Estimated by a model fitted to DFT

formula, symmetry, system, theory, remark, result
zinc-blende GaSb, -, "interstitial Si, q = -2", surrogate r2SCAN, -, energy barrier for diffusion (excluding formation) 0.87 eV
monoclinic ZrO2, P21/c, one Na atom in place of a host Zr atom with an interstitial N atom as its nearest neighbour, ML-HSE06, -, binding energy evaluated at the conduction band's bottom -0.94 eV
monoclinic HfO2, P21/c, B_Hf-W_Hf pair, estimated HSE06, -, binding energy associated with B_Hf(0) + W_Hf(+2) → B_Hf–W_Hf(+2) 0.63 eV
wurtzite AlN, -, nearest-neighbour pair of the Mn-on-Al substitution and Nb at a site normally held by Al, ML-HSE06, -, binding energy of the pair in charge state -1 0.4 eV
α-Al2O3, -, C on Al's site next to interstitial Cl, ML-HSE06, shallow levels aren't counted, transition level for 0/-2 relative to the VBM 5.35 eV
4H-SiC, -, V_Si defect with substitutional Ag on the Si site as its nearest neighbour, estimated HSE06, shallow levels aren't counted, 0/-1 thermodynamic level (from VBM) 1.07 eV
BeO, P63mc, "Ru in interstitial configuration carrying total charge +2, wurtzite", surrogate r2SCAN, -, migration barrier 2.2 eV
"Hf0.5Zr0.5O2 in hafnia's polar orthorhombic form, with Hf and Zr in alternate (001) planes", -, complex of an Al atom occupying a Hf site and Sr at a Hf site, estimated HSE06, -, binding energy (positive if they attract) (Fermi level at the conduction band's bottom) 0.09 eV
diamond (C), -, first-neighbour pair formed by substitutional Ga on the C site and substitutional N on the C site, ML-predicted HSE06, shallow levels aren't counted, -1/-2 ionization level above the VBM 5.23 eV
β-Ga2O3, -, Ti on Ga's site next to interstitial Be, ML-predicted HSE06, shallow levels aren't counted, position of the +2/0 level above the VBM 4.05 eV
diamond cubic Si, Fd-3m, Mn interstitial with the Pd-on-Si substitution as its nearest neighbour, surrogate HSE06, -, binding energy associated with Pd_Si(0) + Mn_i(+2) → Pd_Si–Mn_i(+2) 0.93 eV
InGaZnO4, P2/m, "Hf_In-Y_Zn complex, an ordered alloy", ML-estimated HSE06, -, equilibrium binding energy at the valence band's top -0.09 eV
zinc-blende GaAs, -, +3 state of Lu in interstitial configuration, ML-estimated r2SCAN, -, migration energy 1.71 eV
rutile GeO2, P42/mnm, Nb_Ge-F_i pair, estimated HSE06, -, pair binding energy at total charge +1 0.41 eV
rhombohedral LaAlO3, -, P on the O site paired with a Fe_i interstitial, ML-predicted HSE06, -, charge-conserving binding energy for P_O(+1) + Fe_i(+2) → P_O–Fe_i(+3) 1.03 eV
c-In2O3, -, substitutional Mg on the In sublattice paired with substitutional Y on the In sublattice, estimated HSE06, -, binding energy with the Fermi level at mid-gap 0.03 eV
zircon-type HfSiO4, -, nearest-neighbour pair of a single Y atom replacing Si and the Na-on-Si substitution, ML-HSE06, -, binding energy at E_F = the valence band's top 0.38 eV
wurtzite GaN, P63mc, S_N-W_Ga complex, surrogate HSE06, shallow levels aren't counted, E_C − ε(+1/0) 0.08 eV
sphalerite (ZnS), -, first-neighbour pair formed by Zr substituting for Zn and one In atom in place of a host Zn atom, surrogate HSE06, shallow levels aren't counted, +3/+1 charge-state transition energy above the VBM 1.83 eV
hexagonal La2O3, -, C substituting for La immediately neighbouring substitutional N on the O site, surrogate HSE06, shallow levels aren't counted, transition level above valence band (+8/+6) 0.41 eV
2H-MoS2, P63/mmc, one Sc atom in place of a host Mo atom and a single Ca atom replacing Mo side by side, ML-estimated HSE06, -, fixed-charge binding energy for Ca_Mo(-1) + Sc_Mo(-1) → Ca_Mo–Sc_Mo(-2) 0.35 eV
fluorite CaF2, -, single K interstitial with one Zn atom in place of a host Ca atom as its nearest neighbour, ML-estimated HSE06, -, binding energy (positive if they attract) (Zn_Ca(-2) + K_i(+1) → Zn_Ca–K_i(-1)) 1.78 eV
MgO, -, "Cl_i carrying total charge +1, rock-salt", surrogate HSE06, -, hopping barrier for long-range diffusion 1.61 eV
bixbyite Y2O3, -, B at an Y site next to W on the Y site, surrogate HSE06, shallow levels aren't counted, ε(+3/+2) above the valence band maximum 2.4 eV
zinc-blende CdTe, -, B on Cd's site next to Si on Te's site, ML-HSE06, -, binding energy for E_F pinned at the valence band's top 0.23 eV
wurtzite ZnO, -, carbon atom occupying an oxygen site paired with nitrogen in place of one oxygen atom, ML-estimated HSE06, -, E_B (neutral) 1.03 eV
cubic BN, -, Re on interstitial sites [0], ML-r2SCAN, -, migration barrier 1.87 eV
tungstenite (WS2), P63/mmc, "Ga replacing a W atom next to an extra, interstitial H atom", ML-predicted HSE06, -, fixed-charge binding energy for Ga_W(-2) + H_i(+1) → Ga_W–H_i(-1) 1.48 eV
low quartz (SiO2), -, N atom at an interstitial site beside Sn on the Si site, ML-estimated HSE06, -, binding energy associated with Sn_Si(0) + N_i(-1) → Sn_Si–N_i(-1) 0.67 eV
β-Si3N4, -, nearest-neighbor pair of a sodium interstitial and titanium replacing a silicon atom, surrogate HSE06, -, binding energy (positive if they attract) (Ti_Si(-1) + Na_i(+1) → Ti_Si–Na_i(0)) 0.96 eV
tetragonal SrTiO3, -, Al-on-Sr substitution next to B occupying one Ti site, ML-HSE06, shallow levels aren't counted, ε(+2/0) − E_V 0.6 eV
WSe2, P63/mmc, "Au(i) with charge -1, bulk 2H", ML-estimated r2SCAN, -, long-range migration barrier 1.3 eV